Estimates, from a fitted model

Each compound, then its ML-estimated thermal conductivity κ [W/(m K)]
ZnRuSe$_3$ (R$\bar{3}$c, no. 167) = 1.87
AuBr$_{0.8}$Cl$_{0.2}$O = 1.77
Ag$_2$GeP$_2$ = 1.84
SeAgSbS = 0.362
Sr3Ca2Ta4O15 = 1.43
Li$_7$Zn$_2$Fe$_{12}$ = 21.0
CrP$_3$ = 9.0
As$_2$CrNa (R3m, no. 160) = 3.51